Estimates, from a fitted model

For each compound: ML-estimated Poisson's ratio; ML-estimated enthalpy of formation ΔH_f [eV/at.]
Si0.95Sn0.05C1.017B0.015 is 0.17 -0.27
TeB2 is 0.19 -0.05
Ir0.97Cu0.03 intermetallic is 0.27 0.03
NbHfInN is 0.27 -1.00
Co6Ge2Si is 0.30 -0.27
MoTaV intermetallic [Im-3m] is 0.37 -0.12
potassium strontium niobium oxide KSr2Nb3O10 is 0.27 -3.05
Si2H is 0.23 0.02
TiNbCSb is 0.26 -0.75
Mo0.8W0.2NbV intermetallic is 0.38 -0.08
Ti6AlGeC4 is 0.18 -0.89
Yb2C2O7 is 0.29 -2.67
HoBr0.5Cl0.5O is 0.25 -3.38
LaAl0.18Ni4.82 intermetallic is 0.31 -0.28
Ti4HfC4As is 0.21 -1.01
Pb5Se7S is 0.31 -0.33
Nd3Hg4 intermetallic is 0.33 -0.58
potassium beryllium fluoride KBeF3 is 0.25 -3.42
neodymium silver bromide NdAg2Br5 is 0.35 -1.37
Ga0.9Al0.1P0.91 is 0.24 -0.54
Ni4Sb9.35Sn2.65 is 0.28 -0.21
Al0.67Pt3.33 intermetallic is 0.36 -0.44
BaGa3 is 0.23 -0.43
AlRu3 intermetallic is 0.34 -0.22